# A fitted model's guesses for materials that may not exist

compound & symmetry & system & functional & surface energy σ [J m-2] \\
\hline
(211) SrRhB$_4$ surface & Pbam & - & ML-r2SCAN meta-GGA & 1.52 \\
(101) SiH$_2$Se surface & Pnna & - & ML-r2SCAN+rVV10 & 0.12 \\
AlIn28Ga3Se48 & P-1 & (2-10) surface & ML-r2SCAN meta-GGA & 0.30 \\
(11$\bar{2}$3) LaLu$_2$SbO$_6$ surface & R3 & - & ML-r2SCAN meta-GGA & 0.90 \\
Mg4Pd2In5 & P2/m & (10-1) surface & ML-r2SCAN meta-GGA & 0.71 \\
Sr3Er2Ru12O36 & R-3m & (0001) surface & ML-r2SCAN meta-GGA & 0.63 \\
(111) Po$_6$AlO surface & P$\bar{1}$ & - & ML-r2SCAN meta-GGA & 0.13 \\
(11$\bar{2}$0) YMoN$_3$ surface & R3c & - & ML-r2SCAN meta-GGA & 1.35 \\